AuGeSi [P21/c, No. 14]
functional: ML-DFT (r2SCAN)
imaginary part of the dielectric constant due to interband transitions at 1 eV: 14.1